# Predictions of a model fitted to DFT for real and hypothetical materials

compound  symmetry  method  K0 [GPa]
Ni₅ZnSi₂  Cmmm  ML-r²SCAN  208
BaTi4Te8  R-3m  ML-r2SCAN+rVV10  27.9